Estimates from a network trained on simulations for known or invented materials

## Na3Ni(SiO3)(PO4) (P1)
ML-r2SCAN+U and HSE06 results
frequency of the highest polar LO mode: 1209 cm⁻¹

## CaMn3CrO8 (Cm)
ML-r2SCAN+U and HSE06 results
frequency of the highest polar LO mode: 753 cm⁻¹

## ZnGaPS (No. 160)
ML-DFT (r2SCAN) results
frequency of the highest polar LO mode: 405 cm⁻¹

## Ag2AsOF5 (No. 63)
ML-r2SCAN+U and HSE06 results
frequency of the highest polar LO mode: 857 cm⁻¹

## RbScTe2 (No. 166)
ML-r2SCAN and r2SCAN+rVV10 results
frequency of the highest polar LO mode: 243 cm⁻¹

## FrCd4P3 (No. 166)
ML-DFT (r2SCAN) results
frequency of the highest polar LO mode: 290 cm⁻¹

## Li2BeSnF10 (No. 15)
ML-r2SCAN+U and HSE06 results
frequency of the highest polar LO mode: 938 cm⁻¹

## Ca3Mg3In2S9 (No. 65)
ML-r2SCAN+rVV10 and r2SCAN results
frequency of the highest polar LO mode: 387 cm⁻¹

## Cu4MnSn2S7 (No. 5)
ML-r2SCAN and PBEsol+U results
frequency of the highest polar LO mode: 351 cm⁻¹

## Cu2Ge3Te2I4 (No. 164)
ML-DFT (r2SCAN) results
frequency of the highest polar LO mode: 202 cm⁻¹

## Ag2Sc2TeSe3 (No. 5)
ML-r2SCAN and r2SCAN+rVV10 results
frequency of the highest polar LO mode: 294 cm⁻¹

## In(PN3)Br (P21/c)
ML-r2SCAN and r2SCAN+rVV10 results
frequency of the highest polar LO mode: 1316 cm⁻¹